Estimated by a model fitted to DFT

Calculations on Sr(111) on B-ended ReB2(0001) (rhenium diboride structure) with estimated r²SCAN+rVV10 (remark: this method has passed no lab check, and failed one on pairs that react) yield a work of separation of 2.35 J/m^2.

With estimated r²SCAN+rVV10, we obtain for orthorhombic CaAg(010) grown on rhombohedral CaMgC<sub>2</sub>O<sub>6</sub>(10-14) (remark: this method failed a lab check: work of separation) a work of separation of 0.9 J/m^2.

With estimated r²SCAN+rVV10, we obtain for Cmcm InPO4(010) on Cmc21 Zn2PN3(100) a work of separation of 0.72 J/m^2.

With estimated r²SCAN+rVV10, we obtain for orthorhombic InPO<sub>4</sub>(011) grown on orthorhombic AlGaN<sub>2</sub>(100) [wurtzite (11-20)] a work of separation of 1.5 J/m^2.

Calculations on tetragonal FePt(101) grown on orthorhombic YGe(111) with estimated r²SCAN+rVV10 yield a work of separation of 2.76 J/m^2.

With estimated r²SCAN+rVV10, we obtain for tetragonal SrTiN<sub>2</sub>(001) grown on perovskite LaRhO<sub>3</sub>(001) a work of separation of 1.25 J/m^2.

Calculations on Pnma Ni3B(010) on Fddd Ag2SO4(001) with estimated r²SCAN+rVV10 (remark: this method failed a lab check: work of separation) yield a work of separation of 1.99 J/m^2.

Calculations on rock-salt HgPo(100) grown on orthorhombic BaPd(010) with estimated r²SCAN+rVV10 yield a work of separation of 1.98 J/m^2.

With estimated r²SCAN+rVV10, we obtain for fluorite-type PrH<sub>2</sub>(111) grown on hexagonal WC(10-10) a work of separation of 2.97 J/m^2.

Calculations on P-3m1 SiTe2(0001) on Cmcm TaB(111) with estimated r²SCAN+rVV10 yield a work of separation of 1.79 J/m^2.

With estimated r²SCAN+rVV10, we obtain for cubic CsPbF<sub>3</sub>(110) grown on fluorite CaF<sub>2</sub>(110) a work of separation of 0.66 J/m^2.

With estimated r²SCAN+rVV10, we obtain for cubic YPd<sub>3</sub>(100) grown on cubic NaF(100) (remark: this method failed a lab check: work of separation) a work of separation of 0.62 J/m^2.

Calculations on Pnma PtSi(100) on P-421m BaTe3(101) with estimated r²SCAN+rVV10 (remark: this method failed a lab check: work of separation) yield a work of separation of 1.28 J/m^2.

With estimated r²SCAN+rVV10, we obtain for tetragonal TaAs(103) grown on tetragonal CuInSe<sub>2</sub>(101) (remark: this method failed a lab check: work of separation) a work of separation of 0.88 J/m^2.

Calculations on delafossite PtCoO<sub>2</sub>(11-20) grown on tetragonal HfH<sub>2</sub>(101) with estimated r²SCAN+rVV10 yield a work of separation of 3.29 J/m^2.

With estimated r²SCAN+rVV10, we obtain for I41md TaAs(001) on P63/mcm Y5Ge3(10-10) a work of separation of 3.29 J/m^2.